Surrogate-model predictions for materials that may not exist.

crystal; space group; method; result
triclinic Ba4Sr3GeSe3S5; #2; ML-HSE; ion-clamped dielectric constant 4.8
rhombohedral Li2ZrI6; #148; ML-r2SCAN and r2SCAN+rVV10; ion-clamped dielectric constant 4.9
InCAsO6; P312; ML-r²SCAN; clamped-ion permittivity ε∞ computed with the r2SCAN functional 3.6
orthorhombic NaInSeO; #24; ML-HSE; ion-clamped dielectric constant 4.3
Na3Ca2SbS6; C2/m; ML-r²SCAN; clamped-ion permittivity ε∞ computed with the r2SCAN functional 5.1
tetragonal Ba2NiF6; #136; ML-r2SCAN+U and HSE06; ion-clamped dielectric constant 2.3
Ba2BiInS5; Cmc21; ML-r²SCAN; clamped-ion permittivity ε∞ computed with the r2SCAN functional 6.3
triclinic MgPdO3; #2; ML-PBEsol+U; ion-clamped dielectric constant 8
tetragonal Na4OCl2; #139; ML-r²SCAN; ion-clamped dielectric constant 2.5
SrY3HfN5; C2/m; ML-HSE; ion-clamped dielectric constant 7.6
K14Co2O9; P-3; ML-HSE; ion-clamped dielectric constant 2.8
Mn3SiO8; C2/m; ML-r2SCAN+U and HSE06; ion-clamped dielectric constant 6.8
orthorhombic strontium orthostannate; #64; ML-PBE0; ion-clamped dielectric constant 3.5
rhombohedral Sr3Ga2O6; #167; ML-HSE; ion-clamped dielectric constant 3.3
triclinic Gd3Y13Si2O27; #2; ML-HSE; ion-clamped dielectric constant 3.8
cubic osmium monosilicide; #198; ML-HSE; ion-clamped dielectric constant 18